Surrogate-model predictions

Task: estimate the estimated HSE06 result for P occupying one Al site with a single F atom replacing O as its nearest neighbour in α-Al2O3.
Answer: binding energy with the Fermi level at the conduction band's bottom 3.1 eV

Task: estimate the estimated HSE06 result for the first-neighbour pair formed by Be substituting for C and interstitial Na in diamond.
Answer: binding energy (Fermi level at the valence band's top) 1.71 eV

Task: estimate the ML-HSE06 result for a defect pair of a fluorine interstitial defect and a vanadium interstitial defect in monoclinic IGZO (InGaZnO4) (P2/m, monoclinic) (atomically ordered alloy).
Answer: Eb (F_i^{-1} + vanadium_i^{+2} → (F_i-vanadium_i)^{+1}, positive = bound) 1.18 eV

Task: estimate the surrogate HSE06 result for Mn at a Si site paired with Si replacing a C atom in 4H-SiC.
Answer: neutral complex dissociation energy 0.8 eV

Q: What does surrogate HSE06 give for the nearest-neighbour configuration of As substituting for Hf and the Y-on-Hf substitution in monoclinic HfO2 (P21/c)?
A: The defect-pair binding energy for As_Hf(-1) + Y_Hf(-1) → As_Hf–Y_Hf(-2) is -0.02 eV.

Task: estimate the ML-estimated HSE06 result for the first-neighbour pair formed by one Be atom in place of a host Zn atom and the Sn_Zn substitutional defect in wurtzite ZnO.
Answer: binding energy for all-neutral constituents 0.2 eV

Q: What does estimated HSE06 give for the O interstitial immediately neighbouring N at a site normally held by O in monoclinic ZrO2?
A: The binding energy (positive if they attract) (N_O(+2) + O_i(0) → N_O–O_i(+2)) is 2.37 eV.

Task: estimate the surrogate HSE06 result for the Ga_O substitutional defect paired with substitutional Y on the Ga site at nearest-neighbour distance in monoclinic Ga2O3.
Answer: complex binding energy, Ga_O(+1) + Y_Ga(0) → Ga_O–Y_Ga(+1) 0.2 eV

Task: estimate the estimated HSE06 result for Ge replacing a Mo atom paired with a missing S atom in bulk 2H-MoS2.
Answer: binding energy of the complex formed via Ge_Mo(0) + v_S(0) → Ge_Mo–v_S(0) 0.67 eV

Q: What does ML-estimated HSE06 give for an extra Cu atom between lattice sites in the first coordination shell of the Se-on-As substitution in zinc-blende GaAs (F-43m)?
A: The pair binding energy at total charge 0 is 0.58 eV.

Q: What does surrogate HSE06 give for Ga at an interstitial site and interstitial Fe on neighbouring sites in wurtzite GaN?
A: The stabilization energy of the pair in Fe_i(+1) + Ga_i(+2) → Fe_i–Ga_i(+3) is 0.02 eV.

Q: What does ML-estimated HSE06 give for a complex of Mn replacing an In atom and an extra, interstitial C atom in zinc-blende InP (F-43m)?
A: The binding energy for E_F pinned at the conduction band's bottom is 0.63 eV.

Task: estimate the ML-estimated HSE06 result for a potassium atom at an interstitial site beside niobium on the aluminum site in zinc-blende AlAs.
Answer: binding energy (attraction positive) for Nb_Al(-1) + K_i(+1) → Nb_Al–K_i(0) 0.64 eV

Task: estimate the estimated HSE06 result for a nearest-neighbor pair of a Nb_Si substitution and C at a Si site in beta-Si3N4.
Answer: pair binding energy (C_Si(0) + Nb_Si(+1) → C_Si–Nb_Si(+1)) 0.69 eV

Q: What does ML-predicted HSE06 give for a complex of interstitial Cr and interstitial Cu in α-quartz SiO2?
A: The binding energy (positive if they attract) (Cr_i(+1) + Cu_i(+1) → Cr_i–Cu_i(+2)) is -0.77 eV.

Task: estimate the ML-HSE06 result for one Zn atom in place of a host Mg atom and a vacancy left by a missing Mg atom on neighbouring sites in MgO (Fm-3m).
Answer: neutral binding energy 1.32 eV

Q: What does ML-HSE06 give for Si at a site normally held by Hf with substitutional Zn on the Hf site as its nearest neighbour in Hf0.5Zr0.5O2 in hafnia's polar orthorhombic form, with Hf and Zr in alternate (001) planes?
A: The binding energy (positive if they attract) (between neutral defects) is 1.11 eV.

Q: What does ML-estimated HSE06 give for the Ca_Y-Cu_i pair in bixbyite Y2O3?
A: The binding energy associated with Ca_Y(-1) + Cu_i(+2) → Ca_Y–Cu_i(+1) is 0.89 eV.

Task: estimate the estimated hybrid DFT (HSE06) result for substitutional indium neighboring a vanadium interstitial in diamond cubic silicon.
Answer: pairing energy ((In(Si)-vanadiumᵢ) (q = +1) from In(Si) (q = -1) + vanadiumᵢ (q = +2), positive = bound) 1.12 eV

Q: What does ML-estimated HSE06 give for Zn on the Al sublattice and a single Mn atom replacing Al on neighbouring sites in wurtzite AlN (P63mc)?
A: The defect-pair binding energy for Mn_Al(+1) + Zn_Al(0) → Mn_Al–Zn_Al(+1) is 0.92 eV.

Q: What does ML-estimated HSE06 give for the Sn_W-C_i complex in 2H-WSe2?
A: The binding energy of the +1 complex is 1.32 eV.

Task: estimate the ML-HSE06 result for the Zn_Ga-F_i pair in zinc-blende GaSb.
Answer: pair binding energy (Zn_Ga(-1) + F_i(-1) → Zn_Ga–F_i(-2)) -0.27 eV